{"formula": "Ce2PtO4", "sg": "I4/mmm", "xc": "ML-r2SCAN meta-GGA", "plasma energy [eV]": 2.11}
{"formula": "HfMn12", "sg": "Immm", "xc": "ML-r2SCAN meta-GGA", "plasma energy [eV]": 1.43}
{"formula": "RhPt2Cu9", "sg": "P4/mmm", "xc": "ML-r2SCAN meta-GGA", "plasma energy [eV]": 5.47}
{"formula": "Ga5As4P", "sg": "P63/mmc", "xc": "ML-r2SCAN+rVV10", "plasma energy [eV]": 1.99}
{"formula": "Ni2HfSi", "sg": "Pnma", "xc": "ML-r2SCAN meta-GGA", "plasma energy [eV]": 2.39}
{"formula": "LaNi4Rh2", "sg": "I4/mmm", "xc": "ML-r2SCAN meta-GGA", "plasma energy [eV]": 3.57}
{"formula": "La4Te2Ir3Rh3", "sg": "R-3m", "xc": "ML-r2SCAN meta-GGA", "plasma energy [eV]": 2.43}
{"formula": "Sc2SeS", "sg": "R-3m", "xc": "ML-r2SCAN, from the Fermi surface", "average plasma frequency [eV]": 3.90}
{"formula": "YTi2O5", "sg": "Pmmn", "xc": "ML-r2SCAN+U", "plasma energy [eV]": 1.02}
{"formula": "La3PSe2", "sg": "P-3m1", "xc": "ML-r2SCAN+rVV10", "plasma energy [eV]": 4.32}
{"formula": "Fe2Ni3", "sg": "R-3m", "xc": "ML-r2SCAN meta-GGA", "plasma energy [eV]": 6.82}
{"formula": "Ag4Te4IrWAu2", "sg": "C2/m", "xc": "ML-r2SCAN+rVV10", "plasma energy [eV]": 2.06}